Note: every value here is a machine-learned estimate of the named method's result; none was calculated or measured. Some random noise has been added.

Q: What is the ML-estimated r2SCAN relaxed adhesion energy (work per area to split the interface, minimized over which surface keeps the impurity) for ZrO2(111) (baddeleyite structure) coated with Cr(110), with an amount of O equivalent to 3/4 ML at the boundary (remark: not checked against measurements)? A: 1.0 J/m2.
For the interface between Cu3Au(111) and rutile-type IrO2(110) containing F at 2.5 atoms per nm² (remark: not checked against measurements), the work of separation after relaxation at the ML-estimated r2SCAN level of theory is about 1.27 J/m2.
Using ML-estimated r2SCAN, we find that the interfacial work of separation (both surfaces relaxed, impurity retained by the one that binds it more strongly) for the Pd(001)/rhombohedral oxyfluoride-type YOF(0001) junction incorporating 8.9e14 atoms/cm² of C (remark: not checked against measurements) is 0.04 J/m2.
In the case of Ru(0001) in contact with Si-ended X1 oxyorthosilicate-type La2SiO5(010) across an interface containing a sheet density of 4.8e14 N atoms per cm² (remark: not checked against measurements), the relaxed interfacial work of separation from ML-estimated r2SCAN is 0.61 J/m².
Estimated work of separation (relaxed, with the impurity staying on whichever surface gives the lower energy) for Na(110) bonded to rock salt-type TaN(001) with O at 10.4 atoms per nm² in between (remark: this method has passed no lab check, and failed one on pairs that react) (ML-estimated r2SCAN+rVV10): 3.4 J/m².
ML-estimated r2SCAN+rVV10 puts the work of separation (relaxed separated slabs minus the joined interface, per unit area, with the impurity on its preferred side) for rock salt-type ZrC(110) covered first with C at 14.1 atoms per nm² and then with Cu(001) (remark: this method has passed no lab check, and failed one on pairs that react) at about 1.8 J/m².
System: the Mg(0001)/FeB-type TiB(210) boundary decorated with an amount of B equivalent to 0.56 ML (remark: not checked against measurements); functional: ML-estimated r2SCAN; relaxed work of separation: 2.4 J/m².
The ML-estimated r2SCAN+rVV10 result for the work of separation after relaxation of the TiN(001)/CrB-type NbB(010) interface with Al at 1/2 monolayer coverage (remark: this method has passed no lab check, and failed one on pairs that react) is about 1.6 J/m2.
Within the ML-estimated r2SCAN approximation, the work of separation (relaxed separated slabs minus the joined interface, per unit area, with the impurity on its preferred side) for Pt(001) in contact with delafossite-type PtCoO2(11-20) across an interface containing a sheet density of 1.4e15 N atoms per cm² (remark: not checked against measurements) takes the value about 0.2 J/m².
Our ML-estimated r2SCAN estimate of the work of separation (relaxed separated slabs minus the joined interface, per unit area, with the impurity on its preferred side) for bixbyite-type Y2O3(110) covered first with C at a dose of 8.8e14 cm^-2 and then with Ga(010) (remark: not checked against measurements) is 0.77 J/m².
Here the impurity-modified work of separation for the Al(001)/Ga2O3(010) (β-gallia structure) interface with Si impurities at 5.1e14 cm⁻² (remark: not checked against measurements) is given by ML-estimated r2SCAN as 1.4 J/m2.
Based on ML-estimated r2SCAN+rVV10, the relaxed adhesion energy (work per area to split the interface, minimized over which surface keeps the impurity) for In(101) in contact with MoSi-ended A15-type Mo3Si(001) across an interface containing a sheet density of 1.2e15 Cr atoms per cm² (remark: this method has passed no lab check, and failed one on pairs that react) is estimated at 2.9 J/m2.
This section concerns the interface between Ni(001) and YF3(111) (β-YF3 structure) containing O at a coverage of 2/3 ML (remark: this method failed a lab check: a work of adhesion's change between two substrates), whose impurity-modified work of separation in ML-estimated r2SCAN+rVV10 is about 1.0 J/m².
Turning to Sb(0001)/ζ-Fe2N-type W2C(111) with H at a dose of 1.2e15 cm^-2 between film and substrate (remark: this method has passed no lab check, and failed one on pairs that react), the ML-estimated r2SCAN+rVV10 relaxed film-substrate work of separation amounts to 0.6 J/m2.
